Estimates for ideal, clean interfaces

Task: estimate the ML-r²SCAN+rVV10 result for tetragonal NbPd₃(112)/cubic LaRh₂(110).
Answer: work of separation 3.42 J/m²

Q: What does ML-r²SCAN+rVV10 give for orthorhombic SrCaGe(100)/hexagonal perovskite Ba₅Ta₄O₁₅(0001)?
A: The work of separation is 1.07 J/m².